## SrAl4O7 [C2/c], (31-1) surface
ML-r²SCAN results
ionization potential (IP): 6.28 eV

## amorphous Ga15As17S68
ML-HSE results
remark: a learned potential made the glass
estimated electronic band gap ignoring tail states: 2.38 eV

## intermetallic LaCaPd6 [No. 123]
ML-r²SCAN results
unscreened plasma frequency: 4.07 eV

## Y2WMnSb2C [No. 8]
ML-r²SCAN results
unscreened plasma frequency: 1.99 eV

## Sn2As2O7 [No. 4]
ML-r²SCAN results
ΔHf: -1.45 eV per atom

## amorphous (TeO2)0.72(PbO)0.28
ML-r2SCAN+rVV10 results
remark: a learned potential made the glass
energy of formation: -1.15 eV per atom

## BaSe3(100) [P-421m] with an Au(100) [Fm-3m] overlayer
ML-r2SCAN+rVV10 results
remark: this method failed a lab check
work of separation W_sep: 1.05 J m-2

## RbLuSe2(10-14) [R-3m]/SnS(100) [Pnma]
ML-r2SCAN+rVV10 with HSE06 band edges results
barrier height for holes going from RbLuSe2 to SnS: -0.39 eV

## Zr4Ge2Mo3O21 [No. 15]
ML-r2SCAN+rVV10 results
K0: 121 GPa

## CaSi on ZnTe(001)
ML-r²SCAN results
interfacial energy γ: -0.85 J m-2

## AlPSe2S2 (311) [No. 16]
ML-r2SCAN+rVV10 results
surface energy: 0.21 J m-2

## Ni(111)/rock salt-type TaC(110)
ML-r2SCAN+rVV10 results
remark: this method failed a lab check
work of separation W_sep: 4.64 J m-2

## barium bismuth oxide (BaBi2O6) [No. 162], tellurium substitutional on barium (TeBa)
an ML model of the study of a defect (r2SCAN, against HSE06's band edges, with one trapped carrier's self-interaction removed) results
remark: further charges may be stable
defect formation energy at mid-gap under the most favorable growth conditions: 1.91 eV

## ZnP2N4 (310) [No. 122]
ML-r²SCAN results
OH adsorption energy (r2SCAN): -0.78 eV

## cadmium platinum tin oxide (Cd2PtSnO6) [No. 14], aluminum substitutional on tin (AlSn)
ML-r2SCAN with HSE06 band edges results
remark: further charges may be stable
(0/1−) defect level above the top of the valence band: 0.44 eV

## SrxPb1−xSnO3 (x = 0.5)/BaxSr1−xTiO3 (x = 0.5) heterojunction on SrHf0.75Ti0.25O3(001)
an ML model of a dielectric-dependent hybrid + spin-orbit coupling results
remark: this method failed a lab check
barrier height for holes going from Sr0.5Pb0.5SnO3 to Ba0.5Sr0.5TiO3: 0.10 eV